Properties predicted by machine learning for possibly hypothetical materials

Formula & Space group & System & Method & Remark & Result \\
\hline
ZnAg2GeTe4 & I-4 & neutral Te vacancy, Te-rich & ML-r2SCAN+rVV10 & - & E_f 1.79 eV \\
Ta7Hf7O12Cl10(001) slab & P-4m2 & - & ML-r2SCAN+rVV10 & - & γ_surf 0.16 J/m2 \\
Th5La5Sr2O18I3 & Cmcm & - & ML-DFT (r2SCAN) & - & shear modulus G 29.0 GPa \\
Al(111) on MoSi2(001) (molybdenum disilicide structure) & - & - & ML-r2SCAN+rVV10 & this method failed a lab check & work of separation (WoS) 2.42 J/m2 \\